{"formula": "orthorhombic SnGa3S4", "sg": "Pnma", "case": "(001) facet", "xc": "ML-r2SCAN+rVV10", "ionization potential [eV]": 5.65}
{"formula": "1L InSe/CoSi2(110) interface", "xc": "ML-r2SCAN+rVV10", "unrelaxed work of separation [J/m²]": 0.61}
{"formula": "a-SiO2-ZrO2-Al2O3 (27.2 mol% ZrO2 and 8.7 mol% Al2O3, balance SiO2)", "xc": "ML-r2SCAN+rVV10", "remark": "a learned potential made the glass", "density [g/cm³]": 3.06}
{"formula": "monoclinic La4NiAg", "sg": "P21/m", "xc": "ML-r²SCAN", "shear modulus [GPa]": 11.7}
{"formula": "monoclinic Ba4Th2Te3OF8", "sg": "P21", "case": "(10-2) facet, from the bulk band edges", "xc": "ML-r²SCAN", "ionization potential [eV]": 4.17}
{"formula": "triclinic Cs2LiCd2SnGe3Cl15", "sg": "P1", "xc": "ML-r2SCAN+rVV10", "bulk modulus [GPa]": 15.3}
{"formula": "a-Sc0.64Si0.36OxNy (N/(N+O) = 0.2)", "xc": "an ML model of a learned potential", "density [g/cm³]": 3.42}
{"formula": "orthorhombic C4H6O3N2", "sg": "P212121", "case": "(012) facet", "xc": "ML-r²SCAN", "ionization potential [eV]": 6.26}